Learned estimates of DFT results for real and hypothetical materials.

With ML-r2SCAN+U, we obtain for rhombohedral Cr₇WO₂₄ (R3) a shear modulus of elasticity of 12.8 GPa.